## Be(OH)2·H2O (Cc)
ML-DD-r2SCANH with spin-orbit coupling results
estimated electronic band gap: 10.04 eV

## rhombohedral GdCd8Zn7PO8S7 (R3m, no. 160)
ML-HSE06 results
estimated electronic band gap: 1.38 eV

## triclinic Ca8Zn16CdHg7Te4Se28 (P-1, no. 2)
ML-HSE06 results
estimated electronic band gap: 1.76 eV

## rhombohedral magnesium nickel oxide MgNiO3 (R-3, no. 148)
ML-HSE06 results
estimated electronic band gap: 3.07 eV

## monoclinic cobalt thorium chloride CoThCl6 (P2/c, no. 13)
ML-HSE06 results
estimated electronic band gap: 4.29 eV

## Li2GeO3 (C2/m)
ML-HSE06 results
estimated electronic band gap: 6.38 eV

## trigonal La3ThO5P (P-3m1, no. 164)
ML-HSE06 results
estimated electronic band gap: 2.08 eV

## orthorhombic sodium vanadium telluride Na3VTe4 (Pnma, no. 62)
ML-HSE06 results
estimated electronic band gap: 1.31 eV

## trigonal C16H18OS (P-3, no. 147)
ML-DD-RSH-CAM with spin-orbit coupling results
estimated electronic band gap: 5.87 eV

## CaSi2As2 (P42mc)
ML-HSE06 results
estimated electronic band gap: 0.61 eV

## orthorhombic NaCl·Au2O (Pmma, no. 51)
ML-HSE06 results
estimated electronic band gap: 1.86 eV

## monoclinic Ba5Sr5Sb3As3H2 (C2/c, no. 15)
ML-HSE06 results
estimated electronic band gap: 1.63 eV

## monoclinic Sc2Se2BrCl (Cm, no. 8)
ML-HSE06 results
estimated electronic band gap: 2.40 eV

## TlCd2O2(HoO3) (P2/m)
ML-HSE06 results
remark: 4f levels left out
estimated electronic band gap: 1.64 eV

## trigonal sodium gallium tin phosphide NaGa3SnP4 (P3m1, no. 156)
ML-HSE06 results
estimated electronic band gap: 1.17 eV

## Mg3MoAs4 (Pmn21)
ML-HSE06 results
estimated electronic band gap: 0.87 eV

## triclinic silver gallium sulfide Ag9GaS6 (P1, no. 1)
ML-HSE06 results
estimated electronic band gap: 1.18 eV

## CsKThBr6 (P-31c)
ML-HSE06 results
estimated electronic band gap: 5.69 eV

## trigonal C4H8N4 (P-3c1, no. 165)
ML-HSE06 results
estimated electronic band gap: 5.51 eV

## monoclinic rubidium dichromate (P21/c, no. 14)
ML-DD-r2SCANH results
estimated electronic band gap: 6.18 eV

## Mg3BiN (P63/mmc)
ML-HSE06 results
estimated electronic band gap: 0.96 eV

## monoclinic TiMnIn2Cl2F5 (P2/m, no. 10)
ML-HSE06 results
estimated electronic band gap: 2.42 eV

## triclinic yttrium molybdenum oxide Y2Mo2O9 (P-1, no. 2)
ML-HSE06 results
estimated electronic band gap: 4.09 eV

## trigonal Sr2Mg2Sb2O (P31c, no. 159)
ML-HSE06 results
estimated electronic band gap: 1.74 eV